Task: estimate the ML-r2SCAN+rVV10 result for monoclinic CoTlSe$_{2}$ (space group C2/m).
Answer: estimated volume deformation potential of the minimum direct band gap 1.70 eV